Surrogate-model predictions

Within surrogate r2SCAN+rVV10, Fm-3m Ca(100) on P63/mmc Pt2Si3(0001) is found to have a work of separation (WoS) of 2.3 J m⁻². Within surrogate r2SCAN+rVV10, Pm-3n Nb3Au(100) on Fm-3m MnSe(100) (remark: this method failed a lab check: work of separation) is found to have a work of separation (WoS) of 2.3 J m⁻². Within surrogate r2SCAN+rVV10, cubic Ca3BiN(100) deposited on cubic NaBr(110) is found to have a work of separation (WoS) of 0.5 J m⁻². Within surrogate r2SCAN+rVV10, Pm-3m LaPb3(111) on Fm-3m Na2Te(111) (remark: this method failed a lab check: work of separation) is found to have a work of separation (WoS) of 0.4 J m⁻². Within surrogate r2SCAN+rVV10, I4/mmm Ba2ZnN2(101) on Fm-3m Na2S(111) is found to have a work of separation (WoS) of 0.6 J m⁻². cubic LaSb(100) deposited on orthorhombic MgSiN2(100) was studied in surrogate r2SCAN+rVV10 (remark: this method failed a lab check: work of separation), where its work of separation (WoS) equals 1.1 J m⁻². orthorhombic W2C(010) deposited on B1 KI(110) was studied in surrogate r2SCAN+rVV10 (remark: this method failed a lab check: work of separation), where its work of separation (WoS) equals 0.9 J m⁻². Within surrogate r2SCAN+rVV10, hexagonal AuSn(0001) deposited on orthorhombic Ag5SbS4(110) (remark: this method failed a lab check: work of separation) is found to have a work of separation (WoS) of 1.2 J m⁻². tetragonal ZrSiS(001) deposited on MAX-phase Ti2AlN(0001) was studied in surrogate r2SCAN+rVV10, where its work of separation (WoS) equals 3.1 J m⁻². P63/mmc NiSb(10-10) on Pnma PbCl2(001) was studied in surrogate r2SCAN+rVV10 (remark: this method failed a lab check: work of separation), where its work of separation (WoS) equals 0.3 J m⁻². Within surrogate r2SCAN+rVV10, tetragonal GeO2(110) deposited on hexagonal CuScO2(11-22) is found to have a work of separation (WoS) of 1.6 J m⁻². orthorhombic NbB(001) deposited on trigonal SnS2(0001) was studied in surrogate r2SCAN+rVV10 (remark: this method failed a lab check: work of separation), where its work of separation (WoS) equals 2.4 J m⁻². Within surrogate r2SCAN+rVV10, tetragonal Cr5B3(101) deposited on cubic Ge(100) (remark: this method failed a lab check: work of separation) is found to have a work of separation (WoS) of 3 J m⁻². TaN(10-10) [P-6m2] deposited on tetragonal Sr2TiO4(001) was studied in surrogate r2SCAN+rVV10 (remark: this method failed a lab check: work of separation), where its work of separation (WoS) equals 0.7 J m⁻². Within surrogate r2SCAN+rVV10, monoclinic Ir4Si5(001) deposited on L21 Co2FeAl(111) is found to have a work of separation (WoS) of 4.6 J m⁻². Within surrogate r2SCAN+rVV10, cubic LaRh2(100) deposited on cubic Fe(110) is found to have a work of separation (WoS) of 3.4 J m⁻².